Approximate values: calculated results with some random noise added.

Estimated migration energy for two-dimensional diffusion in the (0 0 1) plane for migration of the Sn_{Al}–V_{Al} pair in corundum aluminium oxide (R-3c, doubly negative) (remark: 1 of the search's elastic bands or relaxations gave no result, which could hide a lower path) (approximate DFT (r2SCAN)): 2.4 eV.
Method: approximate hybrid DFT (HSE06); property: barrier to migration in the [1 0 0] direction; structure: migration of the Mo interstitial in rutile stannic oxide (P42/mnm, triply positive, unpaired electrons: 3) (remark: At the lowest form or the saddle a carrier is only weakly bound, and spreads over much of the supercell; If the spin changes on the way, to 1 unpaired electrons, the barrier in r2SCAN could be as low as 1.38 eV; If the spin changes on the way, to 1 unpaired electrons, the barrier in HSE06 could be as low as 1.51 eV); value: 1.88 eV.
Our approximate hybrid DFT (HSE06) estimate of the energy barrier for three-dimensional migration for migration of the Sb interstitial in zinc-blende ZnTe (F-43m, singly positive) is 1.0 eV.
The predicted energy barrier for three-dimensional migration for migration of the La interstitial in zinc-blende gallium antimonide (F-43m, triply positive), using approximate DFT (r2SCAN), is about 2.35 eV.
The approximate hybrid DFT (HSE06) result for the energy barrier for three-dimensional migration of migration of the B interstitial in ordered zinc-blende Si0.5Ge0.5 (F-43m, singly positive) is about 0.8 eV.
Here the energy barrier for three-dimensional migration for migration of the La_{Ga}–V_{Ga} pair in zinc-blende gallium(III) phosphide (F-43m, triply negative) (remark: The r2SCAN search in 216 sites also met a path whose top is at only about 2.2 eV) is given by approximate hybrid DFT (HSE06) as about 2.68 eV.
For a system consisting of migration of the Na interstitial in tetragonal stannous oxide (P4/nmm, singly positive), the approximate DFT (r2SCAN) migration energy for two-dimensional diffusion in the (0 0 1) plane is 0.58 eV.
